# ML estimates for real and hypothetical materials (not simulated directly)

Within ML-r²SCAN, Pu2Co3Ge5 (Ibam, #72) is found to have a mean atomic volume of 16.4 Å^3/atom.